Estimates for ideal, clean interfaces

Compound  Method  Remark  Result
orthorhombic MoGe2(100)/cubic TiRu(110)  estimated r²SCAN+rVV10  -  work of interfacial separation 3.7 J/m2
tetragonal ZrS(001)/rhombohedral BaTiF6(10-10)  estimated r²SCAN+rVV10  this method failed a lab check: work of separation  work of interfacial separation 0.5 J/m2
tetragonal TiGa3(101)/orthorhombic CaAg(111)  estimated r²SCAN+rVV10  -  work of interfacial separation 1.9 J/m2
P-3m1 Ta2C(0001) on Fm-3m DyH2(111)  estimated r²SCAN+rVV10  -  work of interfacial separation 2.6 J/m2
rhombohedral RbLuS2(0001)/rhombohedral NaInS2(10-11)  estimated r²SCAN+rVV10  -  work of interfacial separation 0.9 J/m2
orthorhombic CaAg(010)/face-centered cubic Al(111)  estimated r²SCAN+rVV10  -  work of interfacial separation 1.5 J/m2
cubic CuI(110)/tetragonal AgInSe2(110)  estimated r²SCAN+rVV10  -  work of interfacial separation 0.7 J/m2
C2/m TaSb2(10-1) on Cmcm CaAg(111)  estimated r²SCAN+rVV10  -  work of interfacial separation 1.9 J/m2
tetragonal Sn(100)/cubic PbF2(110)  estimated r²SCAN+rVV10  this method failed a lab check: work of separation  work of interfacial separation 0.3 J/m2
rhombohedral CaSnF6(01-12)/orthorhombic MgB7(001)  estimated r²SCAN+rVV10  -  work of interfacial separation 2.3 J/m2
Pm-3m RbHgF3(100) on R-3m NaTlO2(10-14)  estimated r²SCAN+rVV10  -  work of interfacial separation 1.1 J/m2
Cmc21 Ge2ON2(110) on Fm-3m ZrO2(110)  estimated r²SCAN+rVV10  -  work of interfacial separation 2.3 J/m2
cubic Ag2O(110)/monoclinic ZrSe3(001)  estimated r²SCAN+rVV10  -  work of interfacial separation 0.8 J/m2
monoclinic Ga2O3(100)/cubic CoO(100)  estimated r²SCAN+rVV10  -  work of interfacial separation 2.2 J/m2
hexagonal WC(11-20)/cubic K2SiF6(110)  estimated r²SCAN+rVV10  this method failed a lab check: work of separation  work of interfacial separation 0.6 J/m2
Fm-3m CoSi2(110) on R-3c Ga2O3(01-12)  estimated r²SCAN+rVV10  this method failed a lab check: work of separation  work of interfacial separation 1.8 J/m2
I-42d AgInS2(101) on F-43m NbFeSb(110)  estimated r²SCAN+rVV10  -  work of interfacial separation 1.8 J/m2
tetragonal Hf3Si2(110)/fcc Cu(110)  estimated r²SCAN+rVV10  -  work of interfacial separation 4.1 J/m2
orthorhombic Rb2S3(110)/orthorhombic K2Se3(110)  estimated r²SCAN+rVV10  -  work of interfacial separation 0.6 J/m2
NiAl(110) in contact with GaPO4(01−12)  estimated r²SCAN+rVV10  this method failed a lab check: a work of adhesion's change between two substrates  work of separation (WoS) 1 J/m2
P4/nmm InBi(001) on Pnma PdGe(101)  estimated r²SCAN+rVV10  -  work of interfacial separation 1 J/m2
bcc Cs(110)/rhombohedral Fe2O3(01-12)  estimated r²SCAN+rVV10  this method failed a lab check: work of separation  work of interfacial separation 1 J/m2
P4/nmm ZrSiSe(001) on Cmcm CrB(111)  estimated r²SCAN+rVV10  -  work of interfacial separation 0.9 J/m2
Pm-3m CoAl(100) on P4132 Ta3Al2C(110)  estimated r²SCAN+rVV10  -  work of interfacial separation 5.4 J/m2